Crystal  Symmetry  Functional  Zero-point energy correction [meV/atom]
Hf2NbTe  P4/mmm  ML-r2SCAN+rVV10  23.5
cubic NdHf₃CrCu₆O₁₆  Pa3̄, no. 205  ML-r2SCAN  63.3